{"formula": "glassy As22Si5Te73", "xc": "ML-r2SCAN+rVV10", "remark": "a learned potential made the glass", "elastic modulus [GPa]": 19}
{"formula": "glassy SrYOxNy (Sr:Y = 92:8, O:N = 31:69)", "xc": "ML-r2SCAN+rVV10", "remark": "a learned potential made the glass", "elastic modulus [GPa]": 39}